Estimates for ideal, clean interfaces

tetragonal Ni3P(110)/cubic ScPtSb(110) junction by surrogate r²SCAN+rVV10 (remark: this method failed a lab check: work of separation) → work of separation 2.2 J/m²
P4/mmm MnPt(101) on C2/m NbSb2(20-1) by surrogate r²SCAN+rVV10 → work of separation 2.3 J/m²
tetragonal TiAl(001)/monoclinic TaON(11-1) junction by surrogate r²SCAN+rVV10 (remark: this method failed a lab check: work of separation) → work of separation 3.8 J/m²
film of Au(001) on TiSi2(001) (C54 type) by surrogate r²SCAN+rVV10 (remark: this method has passed no lab check, and failed one on pairs that react) → work of separation 2.7 J/m²
monoclinic NbAs2(20-1)/tetragonal Zr2Si(001) junction by surrogate r²SCAN+rVV10 → work of separation 3.6 J/m²
rhombohedral NaHF2(01-12)/rhombohedral RbLaS2(10-11) junction by surrogate r²SCAN+rVV10 → work of separation 0.4 J/m²
kagome CoSn(10-10)/rhombohedral Ni3C(01-12) junction by surrogate r²SCAN+rVV10 → work of separation 3.3 J/m²
tetragonal Nb5Ge3(110)/cubic ZrO2(110) junction by surrogate r²SCAN+rVV10 (remark: this method failed a lab check: work of separation) → work of separation 2.3 J/m²
film of Sr(111) on rhenium diboride-structured ReB2(10−10) by surrogate r²SCAN+rVV10 (remark: this method has passed no lab check, and failed one on pairs that react) → work of separation 2.5 J/m²
orthorhombic LaRh(001)/mullite-type Bi2Al4O9(010) junction by surrogate r²SCAN+rVV10 (remark: this method failed a lab check: work of separation) → work of separation 1.3 J/m²
film of K(110) on SiO2(100) (rutile type) by surrogate r²SCAN+rVV10 (remark: this method failed a lab check: a work of adhesion's change between two substrates) → work of separation 0.8 J/m²
cubic Ge(110)/orthorhombic SiSe2(100) junction by surrogate r²SCAN+rVV10 → work of separation 0.2 J/m²